ML-r2SCAN+U predicts that Co₃CaGe₄O₁₂ [P1, #1] has a largest spin moment within a sphere of 2.7 μB.